Neural-network predictions for real and hypothetical materials.

Ba12La2MgZn6Pt2 in Pmc21, (100) surface | ML-DFT-r2SCAN | specific surface energy 0.4 J/m²